# ML estimates for possibly hypothetical materials (not calculations)

According to ML-r2SCAN+rVV10, Cs2Rb4Ca3Fe3Bi6 (P-1, triclinic) has a predicted bandgap energy of 0.63 eV.

According to ML-r2SCANh, CrCeB7Mn7O24 (P1, triclinic) has a predicted bandgap energy of 1.12 eV.

According to ML-r2SCAN+rVV10, C4H2Cl2N2 (P21/c) has a predicted bandgap energy of 3.73 eV.

According to ML-DFT-r2SCAN, Sc2Rh5GaSi2 (P4/mbm, tetragonal) has a predicted bandgap energy of 0.00 eV.

According to ML-DFT-r2SCAN, Ti3Ga3Ir8W2 (P1) has a predicted bandgap energy of 0.00 eV.

At the ML-DFT-r2SCAN level, Ti4Mo3Pd (Pmmm, orthorhombic) shows a predicted bandgap energy of 0.00 eV.

According to ML-DFT-r2SCAN, Hf2CuAl (P4/mmm, tetragonal) has a predicted bandgap energy of 0.00 eV.

At the ML-DFT-r2SCAN level, CuBe2GaS4 (P-3, trigonal) shows a predicted bandgap energy of 2.15 eV.

According to ML-DFT-r2SCAN, Ti3V3Ir2 (Pmm2, orthorhombic) has a predicted bandgap energy of 0.00 eV.

At the ML-DFT-r2SCAN level, CaY2BeO5 (P21/c, monoclinic) shows a predicted bandgap energy of 4.68 eV.

According to ML-DFT-r2SCAN, Ra6GaPt2Se3 (R3, rhombohedral) has a predicted bandgap energy of 0.00 eV.

According to ML-DFT-r2SCAN, W5B18Si (P4/mmm, tetragonal) has a predicted bandgap energy of 0.00 eV.